Neural-network predictions (not simulated directly):

| Crystal | Symmetry | System | Functional | Remark | Transition level above valence band (0/-1) [eV] |
|---|---|---|---|---|---|
| AgP15 | P-1 | C on P's site | ML-HSE | further charges may be stable | 0.54 |
| C10H23N2O2PS2 | P-1 | O vacancy | ML-HSE | further charges may be stable | 4.46 |
| MgZn3Se4 | P-43m | Li on Mg's site | ML-HSE | further charges may be stable | 0.26 |
| CaSn3F12 | P1 | F on Ca's site | ML-DD-RSH-CAM | further charges may be stable | 2.86 |
| magnesium dioxide | Pa-3 | H_i defect | ML-HSE | further charges may be stable | 2.07 |
| trimagnesium diantimonide | P-3m1 | Cu_Mg defect | ML-HSE | further charges may be stable | 0.00 |
| Cs2HfTe2Se | C2/m | Cs vacancy | ML-r2SCAN with HSE06 band edges | further charges may be stable | 0.50 |
| Bi2MgSe4 | R-3m | Pb_Bi defect | ML-HSE | further charges may be stable | 0.00 |
| Ag2CdSiSeS3 | Pmn2_1 | N_S defect | ML-r2SCAN+rVV10 with HSE06 band edges | further charges may be stable | 0.57 |
| aluminium carbide | R-3m | Mg_Al defect | ML-DD-RSH-CAM | further charges may be stable | 0.09 |
| KZn2(BO3)Cl2 | R32 | S_Cl defect | ML-HSE | further charges may be stable | 3.02 |
| strontium zirconium oxide | R-3c | Zr_i defect | ML-DD-RSH-CAM | further charges may be stable | 5.81 |
| Ba2CaSc2As4 | Pca2_1 | v_Ba defect | ML-r2SCAN+rVV10 with HSE06 band edges | further charges may be stable | 0.09 |
| Sr3(PO4)2 | R-3m | Li on Sr's site | ML-DD-RSH-CAM | further charges may be stable | 2.00 |
| Ho5Re2O12 | C2/m | F_O defect | ML-HSE | further charges may be stable; 4f levels left out | 1.38 |
| InAlP2S8 | P222 | v_S defect | ML-r2SCAN+rVV10 with HSE06 band edges | further charges may be stable | 2.92 |